{"formula": "Fe2S2O7", "sg": "I213, No. 199", "xc": "ML-r2SCAN+U", "transverse sound speed [km/s]": 2.90}